Calculated results with some random noise added

Within approximate r2SCAN, Cr_Ni–V_Ni pair in Ni (fcc) is found to have a hopping barrier for long-range diffusion (in all three dimensions) of 0.75 eV.

The nearest-neighbour pair of Ca at a site normally held by Al and S at a site normally held by N in wurtzite AlN was studied in approximate HSE06 (remark: at or just beyond a band edge in HSE06), where its 0/-1 charge-state transition energy above the VBM equals 5.99 eV.

Within approximate r2SCAN, Li_i in charge state +1 in SiO2 [P3221] (α-quartz) is found to have a migration enthalpy (along [0 0 1]) of 0.35 eV.

Within approximate HSE06, Al on Mg's site next to Li on Mg's site in MgO [Fm-3m] is found to have a binding energy with pair and constituents neutral of 6.91 eV.

Within approximate HSE06, the Sc_Hf-Y_Hf complex in o-HfO2 [Pca21] (remark: the host may rearrange around Sc_Hf–Y_Hf(0)) is found to have a binding energy (positive if they attract) (Sc_Hf(0) + Y_Hf(0) → Sc_Hf–Y_Hf(0)) of 0.01 eV.

Within approximate HSE06, a complex of a La atom occupying a Hf site and a N_O substitution in zircon-type HfSiO4 (remark: the host may rearrange around La_Hf–N_O(+3)) is found to have a complex binding energy for total charge +3 of 1.9 eV.

Within approximate HSE06, Zn atom at an interstitial site, q = +2 in TiO2 [P42/mnm] (rutile) is found to have a kinetic barrier to long-range diffusion (along [0 0 1]) of 0.12 eV.

Within approximate HSE06, C on N's site next to O on N's site in cubic BN is found to have a binding energy (positive if they attract) (C_N(-1) + O_N(+1) → C_N–O_N(0)) of 0.83 eV.

Within approximate HSE06, a complex of Zn on the Ga sublattice and an interstitial H atom at nearest-neighbour separation in zinc-blende GaP is found to have a binding energy with pair and constituents neutral of 2.13 eV.

Ge in place of one Y atom beside F in place of one O atom in bixbyite Y2O3 was studied in approximate HSE06, where its binding energy for E_F pinned at the host's own trapped hole's level equals 0.23 eV.

Zr_Ti + V_Ti complex in rock-salt TiC was studied in approximate r2SCAN (remark: The C atoms round a vacancy of Ti can bond to each other in many ways, of which a search meets only some), where its energy barrier for diffusion (excluding formation) (in all three dimensions) equals 5.11 eV.

A single N atom replacing O and Zn at a site normally held by Ga on neighbouring sites in β-Ga2O3 was studied in approximate HSE06 (remark: N_O–Zn_Ga(+6) is lower with its parts further apart; N_O–Zn_Ga(+6) may not be converged), where its binding energy for E_F pinned at the host's own trapped hole's level equals 1.74 eV.

Within approximate HSE06, a complex of a N atom occupying an O site and a Ta atom occupying a Zr site in monoclinic ZrO2 [P21/c] (remark: N_O–Ta_Zr(+6) may not be converged) is found to have a +6/+5 level, VBM-referenced of 0.46 eV.

The 1NN complex of the Se-on-As substitution with one B atom in place of a host Ga atom in ZB GaAs was studied in approximate HSE06 (remark: at or just beyond a band edge in HSE06), where its ε(+1/0) referenced to the valence band edge equals 1.32 eV.

The W interstitial, q = +4 in crystalline InGaZnO4, with Ga and Zn ordered in rows was studied in approximate r2SCAN (remark: In r2SCAN a form with the displaced host atom further from the guest, or the host further rearranged, lies up to 0.8 eV below the lowest compact form), where its activation energy for migration (along [0 1 0]) equals 0.95 eV.

Within approximate HSE06, the P_S-W_Mo pair in bulk 2H-MoS2 is found to have a binding energy in the neutral charge state of 0 eV.

Within approximate HSE06, the nearest-neighbour configuration of O occupying one N site and a vacant Ga site in wurtzite GaN is found to have a binding energy at E_F = the valence band's top of 0.32 eV.

Within approximate HSE06, the nearest-neighbour pair of Y substituting for Al and the Al vacancy in α-Al2O3 (remark: Y_Al–v_Al(+1) can rearrange into a lower defect; the host may rearrange around Y_Al–v_Al(+1); Y_Al–v_Al can rearrange into a lower defect; the host may rearrange around v_Al(+1); v_Al can rearrange into a lower defect) is found to have a fixed-charge binding energy for Y_Al(0) + v_Al(+1) → Y_Al–v_Al(+1) of 0.66 eV.

Within approximate r2SCAN, interstitially diffusing Fe carrying total charge 0 in SiGe, ordered as zinc blende (the real alloy is random) (unpaired electrons: 2) (remark: The search reached its limit of time before it had tried every likely hop, so a lower path is likelier than usual) is found to have an activation energy for migration (in all three dimensions) of 0.71 eV.

The V_Ge-F_i complex in germanium was studied in approximate HSE06, where its thermodynamic 0/-1 level above the valence band equals -0.06 eV.

Within approximate HSE06, the first-neighbour pair formed by Ta substituting for Hf and the Y-on-Hf substitution in HfZrO4 [Pc] (an ordered alloy) is found to have a binding energy of the pair in charge state 0 of 0.21 eV.

The nearest-neighbour configuration of the Al_In substitutional defect and Ge on the In sublattice in bixbyite In2O3 was studied in approximate HSE06, where its binding energy for E_F pinned at mid-gap equals -0.39 eV.

Zr migration by the interstitial mechanism in GaSb [F-43m] (zinc-blende, charge +1, unpaired electrons: 3) was studied in approximate r2SCAN (remark: If the spin changes on the way, to 1 unpaired electrons, the barrier in r2SCAN could be as low as 1.47 eV), where its migration barrier (in all three dimensions) equals 1.88 eV.

The 1NN complex of Be substituting for Si with F substituting for C in 4H-SiC was studied in approximate HSE06, where its stabilization energy of the pair in Be_Si(-2) + F_C(+1) → Be_Si–F_C(-1) equals 2.73 eV.